Neural-network predictions for real and hypothetical materials

Q: What does ML-r2SCAN with HSE06 band edges give for MoP/Si(110), with Au segregation (remark: this method failed a lab check)?
A: The n-type SBH is 0.54 eV.

Q: What does ML-r2SCAN with HSE06 band edges give for CaAu5/Ge(111) (remark: this method failed a lab check)?
A: The n-type SBH is 0.55 eV.

Q: What does ML-r2SCAN with HSE06 band edges give for TaGe2 on GaN(000-1) (remark: this method failed a lab check)?
A: The n-type SBH is 0.67 eV.

Task: estimate the ML-r2SCAN with HSE06 band edges result for HfSi/β-Ga2O3(-201) (remark: this method failed a lab check).
Answer: n-type SBH -0.23 eV

Q: What does ML-r2SCAN with HSE06 band edges give for EuSi2/AlN(0001) (remark: this method failed a lab check)?
A: The n-type SBH is 1.80 eV.

Q: What does ML-r2SCAN with HSE06 band edges give for LaRh3 on CdSe(000-1) (remark: this method failed a lab check)?
A: The n-type SBH is -0.24 eV.

Q: What does ML-r2SCAN with HSE06 band edges give for ScP/c-BN(001) (remark: this method failed a lab check)?
A: The n-type SBH is 3.47 eV.

Q: What does ML-r2SCAN with HSE06 band edges give for Ti3Pd5/SiGe(100) (remark: this method failed a lab check)?
A: The n-type SBH is 0.66 eV.

Task: estimate the ML-r2SCAN with HSE06 band edges result for PdGa/AlGaN2(10-10) (remark: this method failed a lab check).
Answer: n-type SBH 2.09 eV

Q: What does ML-r2SCAN with HSE06 band edges give for La4Rh3/3C-SiC(100) (remark: this method failed a lab check)?
A: The n-type SBH is 0.53 eV.

Task: estimate the ML-r2SCAN with HSE06 band edges result for SrVO3/3C-SiC(100) (remark: this method failed a lab check).
Answer: n-type SBH 0.37 eV

Task: estimate the ML-r2SCAN with HSE06 band edges result for NbAu2/Si(100), with Mo segregation (remark: this method failed a lab check).
Answer: n-type SBH 0.54 eV

Q: What does ML-r2SCAN with HSE06 band edges give for ScB2/AlN(000-1) (remark: this method failed a lab check)?
A: The n-type SBH is 0.42 eV.

Q: What does ML-r2SCAN with HSE06 band edges give for Y2In/Si(111) (remark: this method failed a lab check)?
A: The n-type SBH is 0.27 eV.

Q: What does ML-r2SCAN with HSE06 band edges give for Ti3Pt5/GaN(0001) (remark: this method failed a lab check)?
A: The n-type SBH is 0.70 eV.

Q: What does ML-r2SCAN with HSE06 band edges give for Pd2Si/GaAs(100) (remark: this method failed a lab check)?
A: The n-type SBH is 0.75 eV.

Task: estimate the ML-r2SCAN with HSE06 band edges result for VSi2/β-Ga2O3(100) (remark: this method failed a lab check).
Answer: n-type SBH 0.30 eV

Q: What does ML-r2SCAN with HSE06 band edges give for Au2Pb/GaN(0001) (remark: this method failed a lab check)?
A: The n-type SBH is 0.82 eV.

Q: What does ML-r2SCAN with HSE06 band edges give for TiIr on 3C-SiC(110) (remark: this method failed a lab check)?
A: The n-type SBH is 0.51 eV.

Task: estimate the ML-r2SCAN with HSE06 band edges result for YPt2/Si(111) (remark: this method failed a lab check).
Answer: n-type SBH 0.58 eV

Task: estimate the ML-r2SCAN with HSE06 band edges result for Y3Ge5/3C-SiC(110) (remark: this method failed a lab check).
Answer: n-type SBH 0.62 eV

Task: estimate the ML-r2SCAN with HSE06 band edges result for YPt2/CdTe(110) (remark: this method failed a lab check).
Answer: n-type SBH 0.02 eV

Q: What does ML-r2SCAN with HSE06 band edges give for ErAu on AlGaN2(10-10) (remark: this method failed a lab check; 4f levels left out)?
A: The n-type SBH is 1.66 eV.

Task: estimate the ML-r2SCAN with HSE06 band edges result for Er2Pt/Si(100) (remark: this method failed a lab check; 4f levels left out).
Answer: n-type SBH 0.19 eV